Machine-learning estimates, not calculations

Within ML-r²SCAN+rVV10, Fm-3m Co(110)/F-43m NiMnSb(100) is found to have a W_sep of 3.9 J m⁻².
P63/mmc Ti2InN(0001) on R-3m RbYS2(0001) was studied in ML-r²SCAN+rVV10 (remark: this method failed a lab check: work of separation), where its W_sep equals 0.3 J m⁻².
P4/nmm LaOCl(001)/F-43m CuI(100) was studied in ML-r²SCAN+rVV10, where its W_sep equals 0.4 J m⁻².
P63/mmc V2GaC(0001)/Fm-3m Au(110) was studied in ML-r²SCAN+rVV10, where its W_sep equals 3.6 J m⁻².
P63/mmc Ru(10-10)/P-4m2 CdZnTe2(100) [zincblende (110)] was studied in ML-r²SCAN+rVV10 (remark: this method failed a lab check: work of separation), where its W_sep equals 2.1 J m⁻².
I41/amd TbVO4(110)/Fm-3m AgCl(110) was studied in ML-r²SCAN+rVV10, where its W_sep equals 0.6 J m⁻².
Pm-3m LuMg(100) on I-42m Zr3GeO8(001) was studied in ML-r²SCAN+rVV10 (remark: this method failed a lab check: work of separation), where its W_sep equals 4.2 J m⁻².
P42/mnm SnO2(100)/R-3c GaF3(01-12) was studied in ML-r²SCAN+rVV10, where its W_sep equals 1.2 J m⁻².